YCu₉Si₂ in No. 141 by ML-r²SCAN → width of the energy range where the principal components of Re ε differ in sign 0.000 eV
Sr3Ir2B in R3m by ML-r²SCAN → −Re(ε)/Im(ε) at a wavelength of 633 nm 0.11
KNaHCl in No. 160 by ML-r²SCAN → energy difference between the first and second conduction bands 2.05 eV
La₂PdPtSi₄ in No. 38 by ML-r²SCAN → cohesive energy 5.56 eV per atom
NbBi2Sb12Pd4 in Im-3 by ML-r²SCAN → DOS(EF) 0.450 per eV per atom
La₂Co(SO₄)₂(TeO₃)₂ in No. 2, 300 K by ML-r2SCAN+U → percentage of lattice thermal conductivity from wave-like tunnelling 32.3
LaMnGa in No. 12 by ML-r²SCAN → ρ 6.42 g/cm^3
CuZn₂VO₆ in No. 146 by ML-r2SCAN+U → C11 300 GPa